Surrogate-model predictions

Q: What does estimated HSE06 give for one Mg atom in place of a host Al atom in the first coordination shell of Mn at an interstitial site in α-Al2O3 (space group R-3c)?
A: The binding energy (positive if they attract) (between neutral defects) is 5.41 eV.

Task: estimate the ML-predicted HSE06 result for one Al atom in place of a host Ga atom as a nearest neighbour of Hf on the Zn sublattice in crystalline InGaZnO4, with Ga and Zn ordered in rows.
Answer: binding energy (positive if they attract) (Al_Ga(0) + Hf_Zn(+2) → Al_Ga–Hf_Zn(+2)) 0.07 eV

Task: estimate the surrogate HSE06 result for the nearest-neighbour configuration of substitutional I on the O site and one Si atom in place of a host Zn atom in wurtzite ZnO (space group P63mc).
Answer: binding energy (positive if they attract) (Fermi level at mid-gap) -1.45 eV

Q: What does ML-estimated HSE06 give for Lu on Hf's site next to Ni on Hf's site in baddeleyite-type HfO2?
A: The charge-neutral pair binding energy is 0.78 eV.

Task: estimate the estimated HSE06 result for the Be_i-Co_i pair in silicon.
Answer: binding energy of the 0 complex 0.59 eV

Q: What does surrogate HSE06 give for S substituting for N adjacent to Ta substituting for Ga in wurtzite GaN?
A: The E_B (neutral) is 0.35 eV.

Q: What does ML-HSE06 give for the nearest-neighbour pair of a single Sn atom replacing B and one La atom in place of a host B atom in cubic BAs (space group F-43m)?
A: The equilibrium binding energy at the conduction band's bottom is -0.2 eV.

Q: What does ML-estimated HSE06 give for a V_O vacancy beside a Ta_Ga substitution in β-Ga2O3?
A: The E_B (neutral) is 0.17 eV.